{"compound": "KH4F5", "space_group": "I4_1/a", "method": "ML-r2SCAN", "strongest infrared line's intensity [km/mol]": 5228}
{"compound": "Tl2Be3Se3S2O5", "space_group": "P1", "method": "ML-r²SCAN+rVV10 and r²SCAN", "strongest infrared line's intensity [km/mol]": 1661}
{"compound": "AlH24C14N3", "space_group": "C2/c", "method": "ML-r²SCAN+rVV10 and r²SCAN", "strongest infrared line's intensity [km/mol]": 782}
{"compound": "Y3LaBaSi3O13", "space_group": "P2_1", "method": "ML-r²SCAN and HSE06", "strongest infrared line's intensity [km/mol]": 1629}
{"compound": "Mg2LiO6", "space_group": "C2/m", "method": "ML-r²SCAN+U and HSE06", "strongest infrared line's intensity [km/mol]": 773}
{"compound": "CoGaWO6", "space_group": "P42nm", "method": "ML-r²SCAN+U", "strongest infrared line's intensity [km/mol]": 2496}
{"compound": "MnUO4", "space_group": "Pbcn", "method": "ML-r2SCAN", "strongest infrared line's intensity [km/mol]": 1246}
{"compound": "Sr4BaO5", "space_group": "P-3m1", "method": "ML-r2SCAN", "strongest infrared line's intensity [km/mol]": 2991}
{"compound": "Ra3Mn2CdF11", "space_group": "P63mc", "method": "ML-r²SCAN+U and PBEsol+U", "strongest infrared line's intensity [km/mol]": 843}
{"compound": "Bi2Cu2O5", "space_group": "Pbam", "method": "ML-PBEsol+U", "strongest infrared line's intensity [km/mol]": 1213}
{"compound": "KP4N7", "space_group": "Pnma", "method": "ML-r2SCAN", "strongest infrared line's intensity [km/mol]": 3710}
{"compound": "MgHg3S4", "space_group": "P-43m", "method": "ML-r²SCAN+rVV10 and r²SCAN", "strongest infrared line's intensity [km/mol]": 1524}
{"compound": "In15BeMn3B2Se24S4", "space_group": "F-43m", "method": "ML-r2SCAN", "strongest infrared line's intensity [km/mol]": 2376}
{"compound": "GaO2", "space_group": "C2/m", "method": "ML-r2SCAN", "strongest infrared line's intensity [km/mol]": 511}
{"compound": "NaFeF4", "space_group": "Pbcm", "method": "ML-r²SCAN+U and HSE06", "strongest infrared line's intensity [km/mol]": 340}
{"compound": "Sr3Si4P6", "space_group": "P2_1/m", "method": "ML-r2SCAN", "strongest infrared line's intensity [km/mol]": 980}
{"compound": "Li6TaVS8", "space_group": "P-43m", "method": "ML-r²SCAN+rVV10 and r²SCAN", "strongest infrared line's intensity [km/mol]": 2063}
{"compound": "CuCa5O6", "space_group": "C2/m", "method": "ML-r²SCAN and HSE06", "strongest infrared line's intensity [km/mol]": 1567}
{"compound": "MnPrSiO5", "space_group": "P-1", "method": "ML-r²SCAN+U and HSE06", "strongest infrared line's intensity [km/mol]": 1261}
{"compound": "RbAsP2O7", "space_group": "C2", "method": "ML-r2SCAN", "strongest infrared line's intensity [km/mol]": 2074}
{"compound": "AlZnGeAs3", "space_group": "Cm", "method": "ML-r²SCAN+rVV10 and r²SCAN", "strongest infrared line's intensity [km/mol]": 248}
{"compound": "NaMoO2(PO4)", "space_group": "Fddd", "method": "ML-r2SCAN", "strongest infrared line's intensity [km/mol]": 1688}
{"compound": "BiCl3", "space_group": "R-3", "method": "ML-r²SCAN+U+rVV10 and HSE06", "strongest infrared line's intensity [km/mol]": 519}
{"compound": "Al4Hf2Cs3F23", "space_group": "P2_1/m", "method": "ML-r2SCAN", "strongest infrared line's intensity [km/mol]": 1136}